Estimates for ideal, clean interfaces

formula & method & remark & work of separation [J m⁻²] \\
\hline
Fm-3m Co2FeAl(110) on Pnma NdRhO3(001) & ML-predicted r2SCAN+rVV10 & this method failed a lab check: work of separation & 3.1 \\
face-centered cubic Pd(110) covered by hexagonal Ru(10$\bar{1}$1) & ML-predicted r2SCAN+rVV10 & - & 4.2 \\
rhombohedral MoS$_2$(0001) covered by tetragonal LaOF(101) & ML-predicted r2SCAN+rVV10 & - & 0.4 \\
tetragonal AcOCl(001) covered by tetragonal GeO$_2$(110) & ML-predicted r2SCAN+rVV10 & - & 0.7 \\
rhombohedral NiS(02$\bar{2}$1) covered by tetragonal Ti$_2$N(210) & ML-predicted r2SCAN+rVV10 & - & 3.8 \\
Cmc21 MoP2(010) on C2/c LaNbO4(110) & ML-predicted r2SCAN+rVV10 & this method failed a lab check: work of separation & 0.7 \\
I4/mmm WSi2(101) on P-6m2 MoC(10-10) & ML-predicted r2SCAN+rVV10 & - & 3.8 \\
Al$_3$Sc(111) on a Ti$_2$N(101) (anti-rutile structure) substrate & ML-predicted r2SCAN+rVV10 & this method has passed no lab check, and failed one on pairs that react & 3 \\
antifluorite Rh$_2$P(110) covered by cubic CoSi(110) & ML-predicted r2SCAN+rVV10 & - & 3 \\
I4/mmm Mn2Au(001) on Fd-3m C(110) & ML-predicted r2SCAN+rVV10 & this method failed a lab check: work of separation & 4 \\
Im-3m Fe(110) on P63/mmc La(0001) & ML-predicted r2SCAN+rVV10 & - & 3 \\
hexagonal Zr(0001) covered by cubic NiAl(110) & ML-predicted r2SCAN+rVV10 & - & 3.7 \\
B1 MgO(100) covered by Co2Si-type Ni$_2$Ge(100) & ML-predicted r2SCAN+rVV10 & this method failed a lab check: work of separation & 0.9 \\
Nowotny–Juza LiZnN(110) covered by cubic TiPtSn(110) & ML-predicted r2SCAN+rVV10 & - & 2.2 \\
Pm-3m LaMg(100) on P6/mmm YbSi2(11-21) & ML-predicted r2SCAN+rVV10 & - & 2.5 \\
Fm-3m Co(100) on P6422 TaSi2(0001) & ML-predicted r2SCAN+rVV10 & - & 5.1 \\
rhombohedral As(0001) covered by cubic HfN(100) & ML-predicted r2SCAN+rVV10 & - & 1.3 \\
NaCl-type KI(100) covered by cubic LaB$_6$(111) & ML-predicted r2SCAN+rVV10 & this method failed a lab check: work of separation & 0.4 \\
tetragonal Ca$_4$Sb$_2$O(001) covered by body-centered cubic Na(100) & ML-predicted r2SCAN+rVV10 & this method failed a lab check: work of separation & 0.4 \\
P63/mmc WSe2(0001) on P63/mmc Li3P(0001) & ML-predicted r2SCAN+rVV10 & - & 0.3 \\
α-GaF$_3$(01$\bar{1}$2) covered by MgCu2-type HfMo$_2$(111) & ML-predicted r2SCAN+rVV10 & this method failed a lab check: work of separation & 2.5 \\
tetragonal TiAl(101) covered by tetragonal Nb$_3$Si$_2$(100) & ML-predicted r2SCAN+rVV10 & - & 3.6 \\
body-centered cubic K(110) covered by cubic V$_3$Si(110) & ML-predicted r2SCAN+rVV10 & - & 1.2 \\
cubic LaCd(100) covered by hexagonal Mg(0001) & ML-predicted r2SCAN+rVV10 & - & 1.4 \\
Pm-3m BaNbO3(100) on P63/mmc Be(10-10) & ML-predicted r2SCAN+rVV10 & - & 2.1 \\
P6/mmm YGa2(10-11) on P6/mmm AlB2(10-11) & ML-predicted r2SCAN+rVV10 & - & 1.9 \\
rhombohedral NaInSe$_2$(11$\bar{2}$0) covered by hexagonal Pt$_2$Ge(10$\bar{1}$0) & ML-predicted r2SCAN+rVV10 & this method failed a lab check: work of separation & 1.3 \\
rhombohedral RbTmS$_2$(10$\bar{1}$1) covered by hexagonal close-packed Os(0001) & ML-predicted r2SCAN+rVV10 & this method failed a lab check: work of separation & 1.2 \\
CuAu(101) on a ZrSiO$_4$(101) (zircon structure) substrate & ML-predicted r2SCAN+rVV10 & this method failed a lab check: a work of adhesion's change between two substrates & 1 \\
Pt$_3$Sn(111) on a TaB(101) (CrB structure) substrate & ML-predicted r2SCAN+rVV10 & this method has passed no lab check, and failed one on pairs that react & 3.9 \\
P63/mmc MoS2(0001) on Fm-3m KI(110) & ML-predicted r2SCAN+rVV10 & - & 0.2 \\
cubic AlAs(110) covered by hexagonal MgB$_2$(10$\bar{1}$1) & ML-predicted r2SCAN+rVV10 & this method failed a lab check: work of separation & 1.3 \\